Task: estimate the ML-r²SCAN result for tetragonal Al<sub>4</sub>LaZn<sub>3</sub> (I4mm).
Answer: plasma frequency 4.36 eV

Q: What does ML-r²SCAN+rVV10 give for hexagonal BiLa<sub>3</sub>Ru (P6<sub>3</sub>/mmc)?
A: The plasma frequency is 2.53 eV.